Calculated results with some random noise added

When Ar$_{\mathrm{i}}$ migration in AlN (space group P6$_{3}$mc, hexagonal) (wurtzite, neutral) is calculated with approximate DFT-r2SCAN (remark: r2SCAN's barrier changed by +0.46 eV from the smaller supercell to the larger, so it may not be converged in the cell's size), the migration energy for two-dimensional diffusion in the (0 0 1) plane is 1.88 eV.

When an oxygen self-interstitial in α-Al$_{2}$O$_{3}$ is calculated with approximate DFT-HSE06, the (+1/0) CTL above the VBM is 1.53 eV.

When a complex of hafnium-site lutetium and hafnium-site tantalum in monoclinic HfO$_{2}$ (space group P2$_{1}$/c, monoclinic) is calculated with approximate DFT-HSE06, the (0/-1) CTL below the CBM is 1.14 eV.

We ran approximate DFT-HSE06 on N on O's site in rutile SnO2 (space group P42/mnm) (remark: N_O(+4) may not be converged; the host may rearrange around N_O(+4)) and found that its (+4/0) CTL above the VBM is 0.82 eV.

We ran approximate DFT-r2SCAN on Zr$_{\mathrm{i}}$ migration in MoS$_{2}$ (space group P6$_{3}$/mmc, hexagonal) (bulk 2H, +2 charge state, unpaired electrons: 2) (remark: r2SCAN's barrier changed by -0.22 eV from the smaller supercell to the larger, so it may not be converged in the cell's size; The lowest form's or the saddle's largest moves, in the smaller cell and then in HSE06, add up to over 0.8 Å, so HSE06's value is less sure) and found that its migration energy for two-dimensional diffusion in the (0 0 1) plane is 1.83 eV.

We ran approximate DFT-r2SCAN on Ag migration by the vacancy mechanism in Nb (space group Im-3m) (bcc, on Nb's site, paired with a vacancy of Nb) and found that its E$_{mig}$ for 3D diffusion is 0.78 eV.

We ran approximate DFT-HSE06 on a complex of antisite silicon on the nitrogen sublattice and the hydrogen interstitial in β-Si$_{3}$N$_{4}$ and found that its (0/-2) CTL above the VBM is 4.25 eV.

When F on O's site next to Ge on Si's site in alpha-quartz SiO2 (space group P3221) is calculated with approximate DFT-HSE06, the association energy (isolated defects minus complex) for Fermi energy at mid-gap is 0.24 eV.